A fitted model's guesses for real and hypothetical materials (not calculations)

Within ML-DFT (r2SCAN), Ga$_{2}$Mn$_{3}$Th (P6/mmm) is found to have an ω$_{p}$ of 3.05 eV.
Within ML-DFT (r2SCAN), Al$_{3}$Ga$_{2}$B$_{6}$Mo$_{2}$H (I$\bar{4}$m2) (remark: without LO-TO splitting) is found to have an ω$_{max}$(Γ) of 1253 cm^-1.
Pt$_{2}$ZrP$_{3}$(010) surface (P2$_{1}$/c) was studied in ML-DFT (r2SCAN), where its surface energy per unit area equals 1.19 J/m^2.
A $\mathrm{Ge_{S}}$ center in MgGeS$_{3}$ (Pnma) (in the growth that favours it most) was studied in ML-r²SCAN with HSE06 band edges (remark: further charges may be stable), where its formation energy ΔE$_{f}$ with the Fermi level at the center of the bandgap equals 2.29 eV.